a film of NbCr$_{2}$ on AlGaAs$_{2}$(110) was studied in ML-r2SCAN with HSE06 band edges (remark: this method failed a lab check), where its n-type Schottky barrier equals 0.73 eV. Within an ML model of the study of adsorption in HSE06 (starting from r2SCAN+U's structures), the (001) facet of La$_{2}$Na$_{2}$Ge$_{2}$Se$_{3}$S$_{4}$ (P4) is found to have a HSE06 adsorption energy of CO of -0.30 eV. TiHf$_{6}$B$_{4}$N$_{6}$ (P6$_{3}$/m) was studied in ML-DFT-r2SCAN, where its bulk modulus B equals 271 GPa. The (001) facet of PdZrP (Pnma) was studied in ML-RPBE, where its RPBE adsorption energy of H equals -0.50 eV.